# Values estimated by a neural network for materials that may not exist (not first-principles results)

Calculations on Be3Zn2NiP4O16 in #108 with ML-r2SCAN yield a shear modulus μ of 54 GPa.